Values estimated by a neural network

We ran ML-HSE06 hybrid DFT on the (331) face of cubic Cs2Te [Fm-3m, cubic] (from the bulk band edges) and found that its ionization potential is 3.78 eV. We ran ML-r2SCAN meta-GGA on the (120) face of monoclinic Ca2ScSbN4 [P2/c, monoclinic] (from the bulk band edges) and found that its ionization potential is 3.76 eV. We ran ML-HSE06 hybrid DFT on the (0001) face of rhombohedral Sr3La(BS3)3 [R-3, rhombohedral] (from the bulk band edges) and found that its ionization potential is 6.61 eV. We ran ML-HSE06 hybrid DFT on the (001) face of monoclinic KGdP2O7·2H2O [P21/c, monoclinic] (from the bulk band edges) and found that its ionization potential is 8.40 eV. We ran ML-r2SCAN+rVV10 on the (100) face of triclinic C3H12NNaO8P2 [P-1, triclinic] (from the bulk band edges) and found that its ionization potential is 6.66 eV. We ran ML-r2SCAN+rVV10 on the (10-11) face of hexagonal MgSe [P63/mmc, hexagonal] (from the bulk band edges) and found that its ionization potential is 5.29 eV. When the (301) face of orthorhombic Be2SiO4 [Pnnm, orthorhombic] (from the bulk band edges) is calculated with ML-r2SCAN meta-GGA, the ionization potential is 8.15 eV. We ran ML-r2SCAN meta-GGA on the (120) face of orthorhombic NaCrTiO4 [Pmc21, orthorhombic] (from the bulk band edges) and found that its ionization potential is 5.23 eV. We ran ML-r2SCAN meta-GGA on the (130) face of monoclinic NaWSbO6 [Cc, monoclinic] (from the bulk band edges) and found that its ionization potential is 8.05 eV. We ran ML-r2SCAN meta-GGA on the (100) face of orthorhombic Ag2HfO3 [Cmc21, orthorhombic] (from the bulk band edges) and found that its ionization potential is 5.73 eV. We ran ML-HSE06 hybrid DFT on the (101) face of tetragonal HfSiO4 [I41/a, tetragonal] (from the bulk band edges) and found that its ionization potential is 7.79 eV. We ran ML-HSE06 hybrid DFT on the (10-10) face of hexagonal HgLa4Si3O13 [P63, hexagonal] (from the bulk band edges) and found that its ionization potential is 7.26 eV. When the (01-15) face of palmierite-type Ba3(PO4)2 (from the bulk band edges) is calculated with ML-HSE06 hybrid DFT, the ionization potential is 7.30 eV. We ran ML-HSE06 hybrid DFT on the (121) face of triclinic Ca2V2O7 [P-1, triclinic] (from the bulk band edges) and found that its ionization potential is 8.42 eV. We ran ML-r2SCAN meta-GGA on the (001) face of tetragonal LaVO4 [I41/amd, tetragonal] (from the bulk band edges) and found that its ionization potential is 7.49 eV. We ran ML-HSE06 hybrid DFT on the (011) face of monoclinic C4H4ClNOS [P21/c, monoclinic] (from the bulk band edges) and found that its ionization potential is 6.38 eV.